Calculated results with some random noise added

monoclinic HfO2, nearest-neighbour pair of one La atom in place of a host Hf atom and one Si atom in place of a host Hf atom; approximate HSE06 (remark: the host may rearrange around La_Hf–Si_Hf(+2)); +2/0 level, VBM-referenced: -0.21 eV